Machine-learning estimates for real and hypothetical materials.

Si4H5CuN2S3 (P2_1/c) by ML-HSE06 hybrid DFT => estimated electronic band gap 3.7 eV
K9Li3Cd9Ga2O18 (P2_1) by ML-HSE06 hybrid DFT => estimated electronic band gap 2.6 eV